Estimated by a model fitted to DFT

Compound  Theory  Work of separation [J/m²]
Pm-3m LaZn(111) on P-6m2 LiPd(0001)  ML-predicted r²SCAN+rVV10  2.83
Nb5Si3(101) on top of NbIr(101)  ML-predicted r²SCAN+rVV10  4.55